ML-r²SCAN+U predicts that La4O9Zn3 in Cc has an electron effective mass of 0.57 m_e.